Calculated results with some random noise added

With approximate DFT-HSE06, we obtain for migration of the Hf interstitial in bulk 2H-WS2 (net charge 0) (remark: In r2SCAN a form with the displaced host atom further from the guest, or the host further rearranged, lies up to 0.2 eV below the lowest compact form; If the spin changes on the way, to 2 unpaired electrons, the barrier in r2SCAN could be as low as 0.64 eV; If the spin changes on the way, to 2 unpaired electrons, the barrier in HSE06 could be as low as 0.69 eV) a migration energy for two-dimensional diffusion in the (0 0 1) plane of 0.57 eV.